Learned estimates of DFT results for possibly hypothetical materials

ML-r²SCAN predicts that largely disordered NiMg on amorphous HfO2 (remark: a learned potential made the glass; this method failed a lab check) has an effective work function of 3.58 eV.